Rough figures, taken from calculations and perturbed at random.

Method: approximate r2SCAN; property: segregation energy relative to bulk silicon; structure: the Li interstitial at the interface between Si0.5Ge0.5 and the Si(111) substrate (0.65×10¹⁴ cm⁻²) (remark: the alloy is an ordered stand-in); value: -0.06 eV.
The short answer is that the approximate HSE06 interfacial segregation energy relative to bulk Al0.25Ga0.75N for Se substituting for N at the Al0.25Ga0.75N/GaN(0001) heterointerface (2.85×10¹⁴ cm⁻²) is -0.1 eV.
For Bi in place of Ge or Si at the interface of Ge on Si(110) (1.59×10¹⁴ per cm²), the approximate r2SCAN segregation energy relative to bulk silicon is about 0.0 eV.
For a system consisting of the H interstitial at the interface between Si0.5Ge0.5 and the Ge(001) substrate (1.55×10¹⁴ cm⁻²) (remark: the alloy is an ordered stand-in), the approximate HSE06 interfacial segregation energy relative to bulk Si0.5Ge0.5 is about 0.0 eV.
Here the interfacial segregation energy relative to bulk In0.25Ga0.75N for As substituting for N at the In0.25Ga0.75N/GaN(0001) heterointerface (2.85×10¹⁴ cm⁻²) is given by approximate r2SCAN as -0.17 eV.
We consider Sb substituting for As at the Al0.5Ga0.5As/GaAs(001) heterointerface (1.56×10¹⁴ cm⁻²), for which the approximate HSE06 interfacial segregation energy relative to bulk GaAs is 0.0 eV.
Applied to C substituting for As at the In0.25Ga0.75As/GaAs(001) heterointerface (0.78×10¹⁴ cm⁻²), approximate r2SCAN gives the interfacial segregation energy relative to bulk GaAs as about -0.18 eV.
